Approximate values from a learned model for possibly hypothetical materials (not simulated directly)

With ML-r2SCAN, we obtain for Be₂TeO [P4̄m2] an effective mass (holes) of 0.44 m_e.